# Learned estimates of DFT results (not simulated directly)

| Crystal | Symmetry | Case | Theory | Result |
|---|---|---|---|---|
| TaNi6Au | P321 | - | ML-r2SCAN meta-GGA | net moment 0.030 μB/atom |
| Ca4AuZn2 | I4/mmm | - | ML-r2SCAN meta-GGA | interband ε2 (1.5 eV) 12.9 |
| AlGe5B5AsH24N2 | P-1 | - | ML-r2SCAN+rVV10 shifted to the HSE06 gap | birefringence at long wavelengths 0.085 |
| GeSe2 | Ibam | (100) surface plane, from the bulk band edges | ML-HSE06 hybrid DFT | electron affinity 4.53 eV |
| SrAg2TiBr8 | I212121 | - | ML-r2SCAN + spin-orbit coupling | conduction spin splitting 0.1 meV |
| Na4Sn2Se5 | P-1 | - | ML-r2SCAN+rVV10 shifted to the HSE06 gap | refractive index at 589 nm 2.72 |
| Ba4LaFe3O12 | R-3m | - | ML-r2SCAN+U | isochoric specific heat at 298 K 0.396 J/(g K) |
| TiNbFe | Cmcm | - | ML-r2SCAN meta-GGA | interband ε2 (0.75 eV) 53 |